Cu2HgSnTe2S2 (space group C2), (100) surface by ML-RPBE => adsorption energy of S by RPBE 0.89 eV
LiCoBeSnS4 (space group Pc, no. 7) by ML-hybrid DFT (HSE06) => formation energy -0.84 eV/atom
Ba2Sr4Hf3O12 (space group I-4m2), (001) surface, from the bulk band edges by ML-hybrid DFT (HSE06) => ionization potential 4.64 eV
Al(001) on SrO(001) (rock salt structure) by ML-r2SCAN+rVV10 with HSE06 band edges => electron barrier 1.36 eV
Sc2Zn16Al (space group R3m), neutral Al vacancy, Al-rich by ML-DFT (r2SCAN) => formation energy 1.05 eV
Ba2Pt7AgNi3 (space group I-4m2, no. 119), neutral missing Ag atom, Ag-rich by ML-DFT (r2SCAN) => formation energy 0.81 eV
BL NbOsSe4 by ML-r2SCAN+rVV10 (remark: this method failed a lab check) => work of separation 0.366 J/m²
amorphous Fe88P7Hf5 by ML-DFT (r2SCAN) (remark: a learned potential made the glass; the modulus is about 15% above a fully relaxed glass's) => Young's modulus 142 GPa
Ti2VS4 (space group I4/mmm, no. 139) by ML-r2SCAN+rVV10 => formation energy -1.51 eV/atom
InP(001) covered by ScNi2 by ML-DFT (r2SCAN) => interface energy -0.32 J/m²
PbZrxTi1−xO3 (x = 0.75)/LaGaxSc1−xO3 (x = 0.75), pseudomorphic on CaSnO3(001) by an ML model of a dielectric-dependent hybrid with spin–orbit coupling (remark: this method failed a lab check) => hole barrier from the first layer into the second 1.08 eV
Al2SiSe (space group I-42d, no. 122), (110)-oriented surface by an ML model of the study of adsorption in HSE06 (starting from r2SCAN's structures) => adsorption energy of H by HSE06 -0.16 eV
SiO2-MgO-SrO glass (molar ratio 77:13:10) by ML-hybrid DFT (HSE06) (remark: a learned potential made the glass) => predicted gap with tail states 5.55 eV
C14H15NO5 (space group P1, no. 1), missing H atom by ML-hybrid DFT (HSE06) (remark: further charges may be stable) => transition level above valence band (0/-1) 2.54 eV
GdRhSi (space group Pnma, no. 62), (102)-oriented surface by ML-DFT (r2SCAN) => work function 3.17 eV
Zr2GeO6 (space group C2/m, no. 12) by ML-r2SCAN+rVV10 => bulk modulus 205 GPa
Y2NiO3F2 (space group Cccm), (131) surface, from the bulk band edges by ML-hybrid DFT (HSE06) => ionization potential 6.41 eV
PdSc5 (space group P-3m1, no. 164) by ML-DFT (r2SCAN) => shear modulus 34.1 GPa
Pu (space group P63/mmc), dilute Fe solute by ML-DFT (r2SCAN) => heat of solution from its element 0.67 eV
Al impurity in Pd at T = 600 K by ML-DFT (r2SCAN) => free energy of segregation to grain boundaries -0.17 eV
NaCrW2O8 (space group C2/c, no. 15) by ML-r2SCAN+U => hole mass 9.5 m_e
La6Sc6Ni3Ge7 (space group P2/m, no. 10) by ML-DFT (r2SCAN) => bulk modulus 71 GPa
GaAs(110) covered by AuGa2 by ML-DFT (r2SCAN) => interface energy 0.79 J/m²
BL Nb2Te3 by ML-r2SCAN+rVV10 (remark: this method failed a lab check) => work of separation 0.369 J/m²
Cd6S4IBrClF (space group C2/m, no. 12) by ML-r2SCAN+rVV10 => predicted band gap 1.66 eV
Mn2FeMoO6 (space group P1, no. 1), at 300 K by ML-r2SCAN+U => isotopically pure lattice thermal conductivity 3.8 W/(m K)
LiTaTeO6 (space group P-1, no. 2), (011)-oriented surface by ML-DFT (r2SCAN) => surface energy 1.00 J/m2
amorphous SiO2/HfO2 gate stack with 50% Ho–50% Eu oxide dipole layer by ML-DFT (r2SCAN) (remark: a learned potential made the glass; this method failed a lab check; the HfO2 is largely crystalline) => threshold shift -0.390 V
Si(001) covered by NbN, with interfacial Pt by ML-r2SCAN with HSE06 band edges (remark: this method failed a lab check) => electron barrier 0.63 eV
CoNi2Al (space group Fm-3m) by ML-DFT (r2SCAN) => shear modulus 68 GPa
LiMgNiFeO4 (space group I-4m2, no. 119), at 300 K by ML-r2SCAN+U => isotopically pure lattice thermal conductivity 16.1 W/(m K)
NiTi3N2 (space group P63/mmc), (10-10) surface by an ML model of the study of adsorption in HSE06 (starting from r2SCAN's structures) => adsorption energy of OH by HSE06 -1.90 eV